Output of a DFT surrogate:

1. V2Re (space group P-3m1), (01-12) surface: ML-DFT-r2SCAN E$_{vac}$ − E$_{F}$ 4.35 eV
2. BiMoS$_{4}$ (space group Cmcm), (001)-oriented surface: ML-DFT-r2SCAN surface energy 0.11 J/m²
3. LaPt$_{2}$(110) contact on rhombohedral GeTe(11$\bar{2}$0): ML-r2SCAN+rVV10 with HSE06 band edges (remark: this method failed a lab check) electron injection barrier 0.61 eV
4. P$_{5}$Ti (space group P2$_{1}$/m): ML-DFT-r2SCAN (remark: without LO-TO splitting) maximum zone-center phonon frequency (no LO-TO splitting) 478 cm^-1
5. amorphous B–N–H (50 at.% B, 33 at.% N and 17 at.% H, density 2.081 g/cm³): ML-r2SCAN+rVV10 (remark: a learned potential made the glass) formation energy per atom -0.61 eV atom⁻¹
6. CoIrIn6 (space group Cmmm): ML-DFT-r2SCAN bulk modulus B$_{0}$ 85 GPa
7. CHfNbSn (space group P$\bar{3}$m1), (0001)-oriented surface: ML-DFT-r2SCAN E$_{vac}$ − E$_{F}$ 4.84 eV
8. Al$_{2}$CuLiS$_{4}$ (space group I$\bar{4}$2m), (001)-oriented surface: ML-DFT-r2SCAN surface energy 0.67 J/m²